Estimated by a model fitted to DFT

According to ML-DFT-HSE06, a nearest-neighbor Cd_Al–Sn_Al pair in w-aluminum nitride (remark: shallow levels aren't counted) has a transition level ε(0/+) measured from the VBM of 0.46 eV.
According to ML-estimated DFT-HSE06, a nearest-neighbor Mg_Hf–Mnᵢ pair in baddeleyite-type hafnium oxide (remark: shallow levels aren't counted) has a transition level ε(0/+) measured from the VBM of 2.63 eV.
According to estimated DFT-HSE06, Hf on Al's site next to Mo on Al's site in α-Al2O3 (R-3c) (remark: shallow levels aren't counted) has an acceptor ionization energy (-/0) of 6.58 eV.
At the estimated DFT-HSE06 level, a nearest-neighbor Mn_Ga–Si_N pair in alpha-gallium nitride (remark: shallow levels aren't counted) shows a transition level ε(0/+) measured from the VBM of 1.19 eV.
According to surrogate DFT-HSE06, interstitial Co next to interstitial vanadium (V, which isn't a vacancy) in diamond cubic Si (Fd-3m) (remark: shallow levels aren't counted) has a transition level ε(0/+) measured from the VBM of 0.75 eV.
At the surrogate DFT-HSE06 level, a nearest-neighbor Ge_Si–Beᵢ pair in α-quartz silica (remark: shallow levels aren't counted) shows a transition level ε(0/+) measured from the VBM of 4.68 eV.